Machine-learning estimates, not calculations

- wurtzite AlN (space group P63mc), niobium-silicon pair (Nb_Al–Si_Al): ML-estimated hybrid DFT (HSE06) E_bind for (Nb_Al-Si_Al)^{••} from Nb_Al^{•} + Si_Al^{•} (positive = bound) -0.39 eV
- polar orthorhombic HfO2 (space group Pca21), silver-rhenium pair (Ag_Hf–Re_Hf): estimated hybrid DFT (HSE06) (remark: shallow levels aren't counted) (3-/2-) charge transition level below the CBM 1.69 eV
- ZnO (space group P63mc), diffusion of interstitial titanium, wurtzite, q=+4: ML-estimated DFT (r2SCAN) migration barrier 1.46 eV
- Ge-I, carbon-nickel pair (C_Ge–Ni_i): estimated hybrid DFT (HSE06) E_bind for neutral defects (positive = bound) 0.21 eV
- ZnGaInO4 (space group P2/m), lithium-zirconium pair (Li_Zn–Zr_Zn), alloy in an ordered configuration: estimated hybrid DFT (HSE06) E_bind for (Li_Zn-Zr_Zn)^{•} from Li_Zn′ + Zr_Zn^{••} (positive = bound) 0.9 eV
- Al5Y3O12 (space group Ia-3d), diffusion of interstitial bromine, garnet, q=+3: surrogate DFT (r2SCAN) migration barrier 1.15 eV
- ZB InP, strontium-vacancy pair (Sr_In–V_P): surrogate hybrid DFT (HSE06) E_bind for (Sr_In-V_P)^{×} from Sr_In′ + V_P^{•} (positive = bound) 1.06 eV
- bixbyite In2O3, strontium-zirconium pair (Sr_In–Zr_In): estimated hybrid DFT (HSE06) (remark: shallow levels aren't counted) (0/+) charge transition level above the VBM 0.33 eV
- alpha-quartz SiO2 (space group P3221), Ga on O's site next to Ge on Si's site: estimated hybrid DFT (HSE06) (remark: shallow levels aren't counted) (-/0) charge transition level above the VBM 4.33 eV
- 4H-SiC (space group P63mc), gold-bromine pair (Au_Si–Br_Si): surrogate hybrid DFT (HSE06) E_bind for (Au_Si-Br_Si)^{×} from Au_Si′ + Br_Si^{•} (positive = bound) 1.6 eV
- monoclinic ZrO2 (space group P21/c), Sr on Zr's site next to interstitial Li: ML-estimated hybrid DFT (HSE06) (remark: shallow levels aren't counted) (-/+) charge transition level below the CBM 4.05 eV
- LaAlO3 (space group R-3c), Ge migration by the interstitial mechanism, rhombohedral, charge 0: ML-predicted hybrid DFT (HSE06) migration barrier 1.04 eV